Q: What does ML-DFT-HSE06 give for CoCr₂MnLi₂S₆ [P1̄]?
A: The predicted VBM–CBM gap is 1.25 eV.